Properties predicted by machine learning for possibly hypothetical materials.

Task: estimate the ML-r2SCAN result for Sr3Si4Ge2 (Imm2).
Answer: mean imaginary part of the interband dielectric function from 800 to 2500 nm 23.7

Task: estimate the ML-r2SCAN result for AgHf4S8 (F-43m).
Answer: mean imaginary part of the interband dielectric function from 800 to 2500 nm 0.7

Task: estimate the ML-r2SCAN result for tetragonal La2Pd4VIn3 (P-4m2, tetragonal).
Answer: mean imaginary part of the interband dielectric function from 800 to 2500 nm 42.8

Q: What does ML-r2SCAN give for tetragonal Ca2Ti3Sn3Pt4Rh3 (I4/mmm, tetragonal)?
A: The mean imaginary part of the interband dielectric function from 800 to 2500 nm is 27.2.

Q: What does ML-r2SCAN give for rhombohedral LaRhMnZn (R3m, rhombohedral)?
A: The mean imaginary part of the interband dielectric function from 800 to 2500 nm is 38.9.

Q: What does ML-r2SCAN give for tetragonal HfGa4Zn3 (P4/mmm, tetragonal)?
A: The mean imaginary part of the interband dielectric function from 800 to 2500 nm is 54.8.

Q: What does ML-r2SCAN give for tetragonal HfMoAl6 (P4/mmm, tetragonal)?
A: The mean imaginary part of the interband dielectric function from 800 to 2500 nm is 21.5.

Task: estimate the ML-r2SCAN result for La3RhGa2In2Zr (Amm2).
Answer: mean imaginary part of the interband dielectric function from 800 to 2500 nm 34.1